Output of a DFT surrogate for real and hypothetical materials (not simulated directly).

When Ta₅Al₃ [C2/m] is calculated with ML-DFT (r2SCAN), the interband ε2 at 1.25 eV is 30.9.
We ran ML-DFT (r2SCAN) on LiAg2Al [Fm-3m] and found that its interband ε2 at 1.25 eV is 2.85.
We ran ML-DFT (r2SCAN) on TiCaPd₂ [P4/mmm] and found that its interband ε2 at 1.25 eV is 26.2.
When Ta₄Pt₂InAl [P6̄m2] is calculated with ML-DFT (r2SCAN), the interband ε2 at 1.25 eV is 29.7.
When Y3Au2In2 [Cmmm] is calculated with ML-DFT (r2SCAN), the interband ε2 at 1.25 eV is 23.3.
We ran ML-DFT (r2SCAN) on LaMg₂GeN [Cmcm] and found that its interband ε2 at 1.25 eV is 9.1.
When Mg₈RhIr₂ [Immm] is calculated with ML-DFT (r2SCAN), the interband ε2 at 1.25 eV is 27.4.
When Mg₂TiGa₃ [P4/mmm] is calculated with ML-DFT (r2SCAN), the interband ε2 at 1.25 eV is 37.2.
When CuTa₂S₄ [R3̄m] is calculated with ML-DFT (r2SCAN), the interband ε2 at 1.25 eV is 1.83.
When Ba₄Ni₂GaGe₄ [C2/m] is calculated with ML-DFT (r2SCAN), the interband ε2 at 1.25 eV is 18.0.
When Pt₃Zn₈ [C2/m] is calculated with ML-DFT (r2SCAN), the interband ε2 at 1.25 eV is 27.0.
We ran ML-DFT (r2SCAN) on Zr4HfGe3 [I4/mcm] and found that its interband ε2 at 1.25 eV is 21.5.
We ran ML-DFT (r2SCAN) on Al3Fe2Sn3Au3 [I4mm] and found that its interband ε2 at 1.25 eV is 39.0.
We ran ML-DFT (r2SCAN) on CoRh4Zn5 [P4/mmm] and found that its interband ε2 at 1.25 eV is 15.5.
When Y₄Ag₂NbAl [R3̄m] is calculated with ML-DFT (r2SCAN), the interband ε2 at 1.25 eV is 24.6.
When Y2Zn3ScSb4 [P-4m2] is calculated with ML-DFT (r2SCAN), the interband ε2 at 1.25 eV is 17.2.
When ScFe₆Cu₆ [Immm] is calculated with ML-DFT (r2SCAN), the interband ε2 at 1.25 eV is 30.8.
We ran ML-DFT (r2SCAN) on RhPt₅Pd₆ [P2/m] and found that its interband ε2 at 1.25 eV is 39.8.
When W₂GeP [P4mm] is calculated with ML-DFT (r2SCAN), the interband ε2 at 1.25 eV is 18.3.
When Y₂ThRu₂ [C2/c] is calculated with ML-DFT (r2SCAN), the interband ε2 at 1.25 eV is 28.3.
We ran ML-DFT (r2SCAN) on PrNiGe [P6₃mc] and found that its interband ε2 at 1.25 eV is 23.9.
When Sc₃Pd₅Zn [P6₃/mcm] is calculated with ML-DFT (r2SCAN), the interband ε2 at 1.25 eV is 16.3.
We ran ML-DFT (r2SCAN) on Sc₁₈IrPt₅ [P3̄m1] and found that its interband ε2 at 1.25 eV is 24.2.
When CaTa₃In₂Ni₁₁ [P4̄3m] is calculated with ML-DFT (r2SCAN), the interband ε2 at 1.25 eV is 41.8.
We ran ML-DFT (r2SCAN) on TmAgSn [P6₃mc] and found that its interband ε2 at 1.25 eV is 13.4.
When Zr₃Ag₂Te [Cmmm] is calculated with ML-DFT (r2SCAN), the interband ε2 at 1.25 eV is 25.7.
When AlNiSnZn [F4̄3m] is calculated with ML-DFT (r2SCAN), the interband ε2 at 1.25 eV is 22.0.
We ran ML-DFT (r2SCAN) on Ce₂Y₂AlZn₄ [P4/mmm] and found that its interband ε2 at 1.25 eV is 30.9.
We ran ML-DFT (r2SCAN) on Nd₄Rh₄Ge₃ [C2/c] and found that its interband ε2 at 1.25 eV is 29.5.
When La₈Fe₃CoSi₂₂ [P3̄m1] is calculated with ML-DFT (r2SCAN), the interband ε2 at 1.25 eV is 28.1.
We ran ML-DFT (r2SCAN) on Ca4Y4CuIr6Au [I4/mmm] and found that its interband ε2 at 1.25 eV is 35.6.
When Zr₅NbC₄ [C2/m] is calculated with ML-DFT (r2SCAN), the interband ε2 at 1.25 eV is 25.2.